Zn$_3$InAlN$_4$ (zinc indium aluminum nitride) in No. 186, N interstitial (N$_{\mathrm{i}}$) by ML-r2SCAN with HSE06 band edges (remark: further charges may be stable) → trap level E$_t$ − E$_v$ (0/+1) 1.25 eV
Ti in Fm-3m, dilute Al solute by ML-r²SCAN → enthalpy of solution from the pure element -1.12 eV
amorphous Si22Ge21Te23Se34 by ML-r2SCAN+rVV10 (remark: a learned potential made the glass) → per-atom formation energy -0.13 eV/atom
KNa2Sr2UTe6 in P3, neutral Te vacancy, μ_Te at the Te-rich limit by ML-r2SCAN+rVV10 → ΔE$_f$ 2.03 eV